Estimates from a network trained on simulations for real and hypothetical materials.

We ran ML-r2SCAN+rVV10 on W(110)/BeO(11−20) (remark: this method failed a lab check) and found that its work of separation is 1.14 J/m².

When a-In0.71Ba0.29Ox is calculated with ML-r2SCAN+rVV10 (remark: a learned potential made the glass), the Young's modulus is 71 GPa.

When CsMnPdCl6 in Cm is calculated with ML-r2SCAN+U+rVV10, the electron effective mass is 1.98 m_e.

When Ca2Rh4GaSn3 in P-4m2 is calculated with ML-r2SCAN meta-GGA, the estimated band gap is 0.00 eV.

When Ca3N in Pm-3m is calculated with ML-r2SCAN meta-GGA, the estimated band gap is 0.00 eV.

When Mo3AuB3 in Cmcm is calculated with ML-r2SCAN meta-GGA, the formation energy is -0.28 eV/atom.

When LaMgCuGa in F-43m is calculated with ML-r2SCAN meta-GGA, the plasma frequency is 5.04 eV.

When W5P4 in I4/m, no. 87 is calculated with ML-r2SCAN meta-GGA, the estimated band gap is 0.00 eV.

When La4Sn3Ge3Te6 in I4mm, no. 107 is calculated with ML-r2SCAN meta-GGA, the estimated band gap is 0.00 eV.

We ran ML-r2SCAN with HSE06 band edges on Rb on Hf's site in Rb3HfF7 in Cm (remark: further charges may be stable) and found that its transition level above valence band (+1/0) is 1.55 eV.

When amorphous aluminum yttrium scandium oxide (Y/(Al+Y+Sc) = 0.44, Sc/(Al+Y+Sc) = 0.02) is calculated with ML-r2SCAN+rVV10 (remark: a learned potential made the glass), the density is 4.15 g/cm³.

We ran ML-r2SCAN+rVV10 on the (0001) surface of sodium thallide in P6_3/mmc, no. 194 and found that its work function is 2.34 eV.

We ran ML-r2SCAN meta-GGA on SiO2/HfO2 (amorphous, oxide dipole layer with Ba/Th = 75/25) (remark: a learned potential made the glass; this method failed a lab check; the HfO2 is largely crystalline) and found that its threshold shift is -1.148 V.

We ran ML-r2SCAN meta-GGA on the AlN(000-1)/AuGa interface and found that its interface energy is 1.60 J/m².

When Ba4Cu2O7 in P2_1/c, no. 14 is calculated with ML-r2SCAN meta-GGA, the static dielectric constant is 16.2.

When Mg(0001)/LiCl(001) is calculated with ML-r2SCAN+rVV10 with HSE06 band edges, the electron barrier is 3.62 eV.